A fitted model's guesses for possibly hypothetical materials (not simulated directly).

1L-ZrS3 contacted by HfTe2 | ML-r2SCAN+rVV10 with HSE06 band edges (remark: this method failed a lab check) | n-type barrier height 0.3 eV
(010) Sc4Ga2In5 surface (space group Pbam, orthorhombic) | ML-DFT-r2SCAN | E_vac − EF 4.0 eV
C13H11N3OS (space group P-1, triclinic) | ML-TASK | estimated E_gap 3.2 eV
Ga3O3(PO4) (space group R3m, rhombohedral) | ML-r2SCAN+U | compression modulus 173 GPa
BaPtZn2 (space group R3m, rhombohedral) | ML-DFT-r2SCAN | shear modulus G 20 GPa
V2AlN (space group P63/mmc), neutral Al vacancy, Al-rich | ML-DFT-PBEsol | formation enthalpy 2.6 eV
amorphous Ag21S79 | ML-r2SCAN+rVV10 (remark: a learned potential made the glass) | E-modulus 23 GPa
(011) CsB2H6AuSe5 surface (space group P-1, triclinic), from the bulk band edges | ML-DFT-HSE06 | IP 5.5 eV
SrCaPd3O8 (space group P-42m) | ML-DFT-r2SCAN | hole mass 3 m_0
Sc2RuIrGe2 (space group Ibam) | ML-DFT-r2SCAN | ωp 2.8 eV
ordered Y4Te2Se0.5S0.5N2 (space group P-1, triclinic) | ML-DFT-r2SCAN (remark: without LO-TO splitting) | highest-frequency Γ mode without LO–TO splitting 607 1/cm
P-3m1 BaMg2Bi2 (0001) covered by Pnma PdSi (011) | ML-r2SCAN+rVV10 (remark: this method failed a lab check) | work of separation W_sep 1.3 J m⁻²
amorphous SiO2/HfO2 with an oxide layer of 75% Sm and 25% Eu | ML-DFT-r2SCAN (remark: a learned potential made the glass; this method failed a lab check; the HfO2 is largely crystalline) | Vth shift -0.48 V
MgBeO2 (space group P6_3mc, hexagonal) | ML-DFT-r2SCAN (remark: without LO-TO splitting) | highest-frequency Γ mode without LO–TO splitting 847 1/cm
F dissolved in Ni at 800 K | ML-DFT-r2SCAN | GB segregation free energy -1.4 eV
YAlB2O6 (space group P212121), (101) surface | ML-DFT-r2SCAN | surface energy σ 1.2 J m⁻²
KNa2AuO2 (space group C2/c, monoclinic) | ML-DFT-HSE06 | ε_inf 3.3
La4Lu14Bi7SbAs7S3 (space group Pmmn, orthorhombic) | ML-r2SCAN+rVV10 | compression modulus 76 GPa
AgBe2GaS4 (space group I-42m), Be on Ag's site | ML-DFT-HSE06 (remark: further charges may be stable) | (+/0) defect level above the top of the valence band 3.1 eV
GaBO3 (space group P-1, triclinic), temperature: 300 | ML-DFT-r2SCAN | κL (avg., isotopically pure, 300 K, r2SCAN-BTE) 10 W m⁻¹ K⁻¹
K0.5Na0.5Ta0.75Sb0.25O3/Ba0.5Ca0.5GeO3 on NdGaO3(001) | an ML model of a dielectric-dependent hybrid + SOC (remark: this method failed a lab check) | valence band offset ΔEv (positive if lower in the second layer) -0.7 eV
amorphous 54.8SiO2-23.3B2O3-13.7K2O-8.2CaO (mol%) | ML-DFT-r2SCAN (remark: a learned potential made the glass) | static dielectric constant 5.3
C7H15NO3 (space group P2_1, monoclinic) | ML-r2SCAN+rVV10 | compression modulus 15 GPa
Li27Ti2Al12IrO3 (space group R-3m, rhombohedral), Ir_O + O_Ir antisite pair, charge: 0 | ML-DFT-r2SCAN | total energy change on exchanging the positions of two nearby atoms 1.1 eV
Ir3Ru/a-Al2O3 | ML-DFT-r2SCAN (remark: a learned potential made the glass; this method failed a lab check) | EWF 4.9 eV
(001) Cu5Ir4S12 surface (space group C2/m, monoclinic) | ML-DFT-r2SCAN | E_vac − EF 5.4 eV
Y5Ru19P12 (space group P-62m, hexagonal) | ML-DFT-r2SCAN | estimated E_gap 0.0 eV
P (space group R-3m) | ML-DFT-r2SCAN | ρ(300 K) 35 μΩ-cm
CN (space group R-3m, rhombohedral) | ML-DFT-HSE06 | ε_inf 3.7
(111) Sr6Y5C6N16 surface (space group P1, triclinic) | ML-RPBE | DFT-RPBE OH adsorption energy -1.7 eV
amorphous Si7Sb11S82 | ML-DFT-HSE06 (remark: a learned potential made the glass) | estimated Eg excluding tail states 2.6 eV
CaMgGe2O6 (space group Imm2, orthorhombic) | ML-DFT-r2SCAN (remark: without LO-TO splitting) | highest-frequency Γ mode without LO–TO splitting 860 1/cm